Machine-learning estimates, not calculations

{"formula": "cubic C (110)/Li2CeP2 (0001)", "xc": "ML-estimated r2SCAN+rVV10", "W_sep [J m⁻²]": 1.02}
{"formula": "tetragonal MoO2 (100)/Pd5B2 (201)", "xc": "ML-estimated r2SCAN+rVV10", "W_sep [J m⁻²]": 1.46}
{"formula": "MgPd (111)/HfB12 (100)", "xc": "ML-estimated r2SCAN+rVV10", "W_sep [J m⁻²]": 3.11}
{"formula": "Cu6Sn5 (100)/YAg (110)", "xc": "ML-estimated r2SCAN+rVV10", "W_sep [J m⁻²]": 2.36}